Estimates, from a fitted model

# ML-estimated static dielectric constant; ML-estimated bulk modulus [GPa]; ML-estimated energy gap [eV]; ML-estimated Debye characteristic temperature [K]; ML-estimated melting point [K]
BaHf(AsO4)2: 12, 53, 5.0, 331, 1684
Ca2MgGe2O7: 13, 90, 5.5, 375, 1631
Ca2Nd6Mn3Cu5O22: 25, 154, 1.3, 468, 1744
Sr0.06Nd0.04MgBa1.86Ce0.04Ge2O7 (space group P-421m): 9, 85, 5.2, 375, 1765
Sr2As2Te3O2: 29, 34.0, 1.3, 200, 1018
Mg3SnSe (space group Pnma): 23, 46.8, 0.71, 298, 1227
MgAs2: 13, 41.1, 1.6, 267, 1026
EuBi2O4: 21, 40.9, 1.7, 210, 1284
Sr2NdPO6: 15, 123, 5.7, 444, 2117
HBrO3: 6.9, 17.3, 5.1, 247, 366
RbC3: 5.4, 23.9, 4.1, 210, 1036
AlNaS2: 8, 34.1, 4.3, 315, 1269
LiGeBiO4 (space group I-4): 18, 60, 3.6, 337, 1163
RbAg3MoO5: 9, 48.3, 2.7, 184, 943
C2H8VO6N (space group P21/c): 4.9, 24.2, 3.3, 370, 527
LiMg0.88Zn0.12PO4: 7.2, 97, 7.9, 672, 1461